Estimated by a model fitted to DFT

According to ML-HSE06, phosphorus on the hafnium site neighboring silicon on the oxygen site in baddeleyite-type HfO2 (remark: shallow levels aren't counted) has a transition level above valence band (-3/-5) of 5.56 eV. According to ML-HSE06, Ag on Al's site next to La on Al's site in α-Al2O3 [R-3c] (remark: shallow levels aren't counted) has a transition level above valence band (-1/-2) of 2.46 eV. According to estimated HSE06, bromine on the carbon site neighboring fluorine on the carbon site in 4H-SiC (remark: shallow levels aren't counted) has a transition level above valence band (+2/+1) of 2.25 eV.